{"compound": "amorphous 65.3SnO2-23.2ZnO-5.3In2O3-6.3ZrO2 (mol%)", "method": "ML-r²SCAN+rVV10", "remark": "a learned potential made the glass", "mass per unit volume [g/cm³]": 6.4}
{"compound": "K4TlVMo2O12", "space_group": "P-3", "system": "at 300 K", "method": "ML-DFT-r2SCAN", "isotopically pure lattice thermal conductivity [W/m·K]": 0.8}
{"compound": "H-phase Ti2AlN(0001)/SnSe(100) [Pnma] interface", "method": "ML-r²SCAN+rVV10 with HSE06 band edges", "remark": "this method failed a lab check", "Φ_Bn [eV]": 0.0}
{"compound": "Y3Ni8Ag", "space_group": "R3m", "system": "(10-14)-oriented surface", "method": "ML-DFT-r2SCAN", "E_surf [J/m2]": 1.8}
{"compound": "C3H8N10O", "space_group": "Pmc21", "system": "migration of the O vacancy, ion charge: -2, path: the easiest", "method": "ML-r²SCAN on a learned potential's paths", "migration barrier [eV]": 1.5}
{"compound": "Y2Mg2O5", "space_group": "P-1", "method": "ML-DFT-r2SCAN", "elastic shear modulus [GPa]": 68}
{"compound": "Fe2Sb", "space_group": "Pnma", "system": "Fe and Sb on each other's sites, charge: 0", "method": "ML-DFT-r2SCAN", "total energy change on exchanging the positions of two nearby atoms [eV]": 2.1}
{"compound": "LaAu2Bi2", "space_group": "P4/nmm", "system": "(103)-oriented surface", "method": "an ML model of the study of adsorption in HSE06 (starting from r²SCAN's structures)", "energy of adsorption of COOH from the Heyd–Scuseria–Ernzerhof (HSE06) functional [eV]": -1.0}
{"compound": "InxGa1−xAs (x = 0.1875)–Al0.625Ga0.375As0.6875P0.3125 heterointerface grown on InP0.9375Sb0.0625(001)", "method": "ML-HSE06+SOC", "remark": "this method failed a lab check", "conduction band step from In0.1875Ga0.8125As to Al0.625Ga0.375As0.6875P0.3125 [eV]": 0.5}
{"compound": "amorphous 69.4B2O3-15.7Al2O3-14.8MgO (mol%)", "method": "ML-DFT-r2SCAN", "remark": "a learned potential made the glass", "DC dielectric constant": 4.5}
{"compound": "amorphous B64Y21P15 oxide", "method": "ML-r²SCAN+rVV10", "remark": "a learned potential made the glass", "Young's modulus [GPa]": 60}
{"compound": "PbZrxTi1−xO3 (x = 0.75)–Ba0.5Ca0.5Hf0.25Sn0.75O3 heterointerface grown on BaSnO3(001)", "method": "an ML model of a dielectric-dependent hybrid+SOC", "remark": "this method failed a lab check", "valence band step from Ba0.5Ca0.5Hf0.25Sn0.75O3 to PbZr0.75Ti0.25O3 [eV]": 1.4}
{"compound": "BiHfTaO6", "space_group": "Pna21", "method": "ML-r²SCANh", "high-frequency dielectric constant ε_∞": 5.1}
{"compound": "amorphous Mo50Bi50 oxide", "method": "ML-r²SCAN+rVV10", "remark": "a learned potential made the glass", "mass per unit volume [g/cm³]": 6.9}
{"compound": "Ni9CuSb2", "space_group": "P4/mmm", "method": "ML-DFT-r2SCAN", "Drude plasma energy ħΩ_p [eV]": 2.3}
{"compound": "Ti3Al2Si", "space_group": "Pnma", "method": "ML-DFT-r2SCAN", "estimated energy band gap [eV]": 0.0}